Surrogate-model predictions (not calculations)

[ML-r2SCAN shifted to the HSE06 gap] In2O2(O2) in C2/m: birefringence at long wavelengths = 0.148
[ML-r2SCAN+U shifted to the HSE06 gap] Ca6Mn2PdW3O18 in P-1: birefringence at long wavelengths = 0.103
[ML-r2SCAN shifted to the HSE06 gap] europium erbium tungsten oxide (EuErW4O11) in Fdd2: birefringence at long wavelengths = 0.29
[ML-r2SCAN shifted to the HSE06 gap] La2PbO2S3 in Pnma: birefringence at long wavelengths = 0.175
[ML-r2SCAN+rVV10 shifted to the HSE06 gap] P13K14O3 in P-1: birefringence at long wavelengths = 0.46
[ML-r2SCAN shifted to the HSE06 gap] CdFeIO6 in P-31c: birefringence at long wavelengths = 0.127
[ML-r2SCAN+rVV10 shifted to the HSE06 gap] FrNi6Se4Br5 in I4/m: birefringence at long wavelengths = 0.131
[ML-r2SCAN+rVV10 shifted to the HSE06 gap] Ba8RhSb3Cl4 in R-3m: birefringence at long wavelengths = 0.174
[ML-r2SCAN shifted to the HSE06 gap] LaLiMg2Se4 in Cmcm: birefringence at long wavelengths = 0.047
[ML-r2SCAN+rVV10 shifted to the HSE06 gap] ZnGeS2 in P4mm: birefringence at long wavelengths = 0.40
[ML-r2SCAN shifted to the HSE06 gap] Ca2SbN3 in Cmc2_1: birefringence at long wavelengths = 0.084
[ML-r2SCAN+U shifted to the HSE06 gap] MnIn(AsF4)F2 in C2: birefringence at long wavelengths = 0.061
[ML-r2SCAN+rVV10 shifted to the HSE06 gap] strontium thorium chloride (SrThCl6) in C2/c: birefringence at long wavelengths = 0.032
[ML-r2SCAN shifted to the HSE06 gap] Ba2Ag2MgO2Se2 in I4/mmm: birefringence at long wavelengths = 0.038
[ML-r2SCAN+rVV10 shifted to the HSE06 gap] sodium bismuth magnesium chloride (NaBiMgCl6) in P-31c: birefringence at long wavelengths = 0.043
[ML-r2SCAN shifted to the HSE06 gap] Rb2Li2CeO4 in C2/m: birefringence at long wavelengths = 0.106
[ML-r2SCAN shifted to the HSE06 gap] scandium titanium oxide (Sc2TiO5) in Pnma: birefringence at long wavelengths = 0.055
[ML-r2SCAN+rVV10 shifted to the HSE06 gap] P15H17Br3O2 in P2_1: birefringence at long wavelengths = 0.097
[ML-r2SCAN shifted to the HSE06 gap] copper tantalum oxide (Cu2Ta8O21) in C2/m: birefringence at long wavelengths = 0.090
[ML-r2SCAN shifted to the HSE06 gap] Be2GeO4 in Pnnm: birefringence at long wavelengths = 0.035
[ML-r2SCAN+rVV10 shifted to the HSE06 gap] RbAgThSeS2 in P-1: birefringence at long wavelengths = 0.166
[ML-r2SCAN+rVV10 shifted to the HSE06 gap] NaLiZnPo2 in I-4m2: birefringence at long wavelengths = 0.042
[ML-r2SCAN shifted to the HSE06 gap] cesium lithium gallium fluoride (Cs2LiGaF6) in P-3m1: birefringence at long wavelengths = 0.0041
[ML-r2SCAN shifted to the HSE06 gap] Li2C2 in P21/m: birefringence at long wavelengths = 0.28
[ML-r2SCAN+rVV10 shifted to the HSE06 gap] KCu3Po2 in P-3m1: birefringence at long wavelengths = 0.41
[ML-r2SCAN shifted to the HSE06 gap + spin-orbit coupling] VTcN4H4 in Pbcm: birefringence at long wavelengths = 0.35
[ML-r2SCAN+U shifted to the HSE06 gap] ZnTiMo(PTe4)3 in C2/m: birefringence at long wavelengths = 0.54
[ML-r2SCAN shifted to the HSE06 gap] Ta4Cd3HgO14 in C2/m: birefringence at long wavelengths = 0.032
[ML-r2SCAN+rVV10 shifted to the HSE06 gap] Pb4Te2SrO in P2/m: birefringence at long wavelengths = 0.47
[ML-r2SCAN+U+rVV10 shifted to the HSE06 gap] cadmium cobalt bromide (CdCoBr4) in C222_1: birefringence at long wavelengths = 0.032
[ML-r2SCAN+U shifted to the HSE06 gap] cadmium copper nickel oxide (Cd12Cu7NiO20) in C2/c: birefringence at long wavelengths = 0.103
[ML-r2SCAN+rVV10 shifted to the HSE06 gap] Rb2(SH)Cl in P4/nmm: birefringence at long wavelengths = 0.0157